{"formula": "MnPt6Ga", "sg": "Pccm", "xc": "ML-r²SCAN", "shear modulus G [GPa]": 71}
{"formula": "Rh4Sn3Te", "sg": "Pm", "xc": "ML-r²SCAN", "shear modulus G [GPa]": 54}
{"formula": "Mg2HfZrO6", "sg": "R3", "case": "(01-12)-oriented surface", "xc": "ML-RPBE", "RPBE adsorption energy of C [eV]": 4.63}
{"formula": "Tm on top of AlSb(110)", "xc": "ML-r²SCAN", "areal energy density of the interface [J m-2]": -1.55}
{"formula": "LiTaNb6AgAu5", "sg": "Pmmm", "xc": "ML-r2SCAN+rVV10", "shear modulus G [GPa]": 54}
{"formula": "LaAlTe3", "sg": "P21", "case": "La diffusion via vacancies, ion charge: 3, path: the easiest", "xc": "ML-r2SCAN on a learned potential's paths", "migration barrier Em [eV]": 1.43}
{"formula": "C", "sg": "P63/mmc", "case": "isolated Zn solute atom", "xc": "ML-r2SCAN+rVV10", "heat of solution with respect to the pure elemental solute [eV]": 6.96}
{"formula": "Ca2BeZn3P4", "sg": "P21/m", "xc": "ML-r2SCAN+rVV10", "enthalpy of formation [eV/atom]": -0.81}
{"formula": "SrNi2(AsO4)2", "sg": "Cmmm", "case": "(110)-oriented surface, from the bulk band edges", "xc": "ML-r2SCAN+U", "ionisation energy [eV]": 7.27}
{"formula": "R-3m Sb2Te3(0001) grown on P-3m1 SrZn2P2(0001)", "xc": "ML-r2SCAN+rVV10 with HSE06 band edges", "valence band offset (Sb2Te3 relative to SrZn2P2) [eV]": -0.23}
{"formula": "crystalline Ir3Cu on amorphous HfSiO4", "xc": "ML-r²SCAN", "remark": "a learned potential made the glass; this method failed a lab check", "WF_eff [eV]": 5.26}
{"formula": "Ba2Ca4Cd6Pd3", "sg": "Cmmm", "case": "(010) surface", "xc": "ML-r²SCAN", "surface energy [J m-2]": 0.54}
{"formula": "F-43m CdTe(110) grown on P63/mmc LiO(10-12)", "xc": "ML-r2SCAN+rVV10 with HSE06 band edges", "valence band offset (CdTe relative to LiO) [eV]": 1.46}
{"formula": "AgBaVO4", "sg": "Pnma", "case": "neutral vacancy on the vanadium sublattice (v_V), V-rich conditions", "xc": "ML-r²SCAN", "energy of formation [eV]": 12.10}
{"formula": "RbCu2Br3", "sg": "Pnma", "case": "(100)-oriented surface", "xc": "ML-r2SCAN+rVV10", "ionisation energy [eV]": 4.36}
{"formula": "glassy Al-Si-O-N (cation ratio Al:Si = 57:43, N/(N+O) = 0.1)", "xc": "ML-r²SCAN", "remark": "a learned potential made the glass", "formation energy per atom [eV/atom]": -2.80}